| Compound | Space group | System | Method | Remark | Result |
|---|---|---|---|---|---|
| R-3c AlF3(0001) on R-3m MgB9N(0001) | - | - | ML-r2SCAN+rVV10 with HSE06 band edges | - | ΔEv (film relative to the substrate) -6.22 eV |
| La(111) on a SrO-ended SrTiO₃(001) substrate | - | - | ML-r2SCAN+rVV10 with HSE06 band edges | - | n-SBH 0.05 eV |
| ZnMgS (62.5% Zn)/GaAsP (87.5% P) heterojunction on a (001) Al₀.₇₅Ga₀.₂₅P substrate | - | - | ML-HSE06 with spin–orbit coupling | this method failed a lab check | ΔEc (second layer relative to the first layer) 0.02 eV |
| YScO₃ | P6₃cm, #185 | Mg_{Sc} | ML-DFT-HSE06 | further charges may be stable | trap level Et − Ev (0/+) 0.58 eV |
| Ti₂InN | R-3m, #166 | - | ML-DFT-r2SCAN | - | compression modulus 147 GPa |
| Cu₃PTe₂S₂ | P2₁3, #198 | - | ML-DD-RSH-CAM with spin-orbit coupling | - | estimated bandgap energy 1.32 eV |
| InSiTe3 | C2/m | Sb on Te's site | ML-r2SCAN+rVV10 with HSE06 band edges | further charges may be stable | acceptor ionization energy (−/0) 0.43 eV |
| amorphous Ge₄₁Si₁₀Te₃₁S₁₈ | - | - | ML-r2SCAN+D3 | a learned potential made the glass | estimated bandgap without tail states 1.22 eV |